| crystal | symmetry | case | method | remark | result |
|---|---|---|---|---|---|
| LiI (lithium iodide) | P63mc, #186 | (21-30)-oriented surface, from the bulk band edges | ML-r2SCAN+rVV10 | - | ionization potential 6.9 eV |
| FeIr6Ti5 | Immm, #71 | (011)-oriented surface | ML-RPBE | - | adsorption energy of H by RPBE -0.6 eV |
| K4Ni6AsP3H4O20 | C2/m, #12 | - | ML-r2SCAN+U and HSE06 | - | electronic permittivity 2.8 |
| TaIr3/CdZnTe2(001) Schottky junction | - | - | ML-r2SCAN with HSE06 band edges | this method failed a lab check | electron barrier 1.0 eV |
| TlCaSBr | R3m | - | ML-HSE | - | estimated band gap 3.3 eV |
| CuGa3As2Se2 | P-4m2, #115 | - | ML-r²SCAN | - | electronic permittivity 11 |
| BaMgSn2 | I-42m | - | ML-r²SCAN | without LO-TO splitting | top optical phonon 227 cm⁻¹ |
| BaNiAs2O7 | P21/c, #14 | V_{Ni}⁰ center, Ni-rich chemical potentials | ML-r2SCAN+U | - | defect formation energy 5.7 eV |
| β-(Al0.75In0.25)2O3/β-AlIn0.5Ga0.5O3 heterojunction on a (001) β-Ga2O3 substrate | - | - | an ML model of a dielectric-dependent hybrid with spin–orbit coupling | this method failed a lab check | hole barrier from the first layer into the second -0.3 eV |
| amorphous hafnium aluminum silicon lutetium oxide (Al/(Hf+Al+Si+Lu) = 0.17, Si/(Hf+Al+Si+Lu) = 0.16, Lu/(Hf+Al+Si+Lu) = 0.1) | - | - | ML-r2SCAN+rVV10 | a learned potential made the glass | density 7.4 g/cm³ |
| C7H13ClN2O | Imm2 | (110) surface | ML-r²SCAN | - | ionization potential 5.9 eV |
| Ta2Si/ZnTe(110) Schottky junction | - | - | ML-r²SCAN | - | interface energy 1.6 J/m² |